| crystal | theory | grain boundary segregation free energy [eV] |
|---|---|---|
| Y in Ni at 500 K | ML-r2SCAN | -1.7 |
| Br in Ag at 700 K | ML-r2SCAN | -0.5 |
| Pt alloyed with N (T = 650 K) | ML-r2SCAN | -0.4 |
| Cu alloyed with Cd (T = 500 K) | ML-r2SCAN | -0.5 |
| Ir alloyed with Pd (T = 550 K) | ML-r2SCAN | -0.3 |
| Y in Cu at 850 K | ML-r2SCAN | -1.4 |
| Pd alloyed with Ge (T = 850 K) | ML-r2SCAN | -0.6 |
| Al alloyed with Be (T = 650 K) | ML-r2SCAN | -0.4 |
| Ti alloyed with K (T = 650 K) | ML-r2SCAN | -0.5 |
| Pt in Al at 800 K | ML-r2SCAN | -0.6 |
| Ni alloyed with Tc (T = 600 K) | ML-r2SCAN | -0.2 |
| Rh in Ru at 550 K | ML-r2SCAN | -0.2 |
| Mg in Cu at 600 K | ML-r2SCAN | -0.5 |
| Mn in Ir at 600 K | ML-r2SCAN | -0.2 |
| Rh alloyed with Pb (T = 900 K) | ML-r2SCAN | -0.9 |
| Cu alloyed with Sb (T = 800 K) | ML-r2SCAN | -0.7 |
| Au alloyed with Ba (T = 800 K) | ML-r2SCAN | -1.6 |
| Co alloyed with O (T = 600 K) | ML-r2SCAN | -1.0 |
| Sb in Mo at 500 K | ML-r2SCAN | -1.2 |
| Ni alloyed with I (T = 900 K) | ML-r2SCAN | -1.3 |
| Ag alloyed with Sb (T = 750 K) | ML-r2SCAN | -0.2 |
| Al alloyed with B (T = 400 K) | ML-r2SCAN | -0.9 |
| In in Co at 600 K | ML-r2SCAN | -0.7 |
| W alloyed with Ta (T = 700 K) | ML-r2SCAN | -0.2 |
| Ti alloyed with Co (T = 900 K) | ML-r2SCAN | -0.7 |
| Ni alloyed with N (T = 450 K) | ML-r2SCAN | -0.9 |
| Pd alloyed with La (T = 500 K) | ML-r2SCAN | -1.0 |
| K in Pt at 500 K | ML-r2SCAN | -1.3 |
| W alloyed with Tc (T = 550 K) | ML-r2SCAN | -0.6 |
| Pd alloyed with Br (T = 600 K) | ML-r2SCAN | -0.8 |
| Ni alloyed with Ge (T = 500 K) | ML-r2SCAN | -0.4 |
| Ag alloyed with In (T = 800 K) | ML-r2SCAN | -0.1 |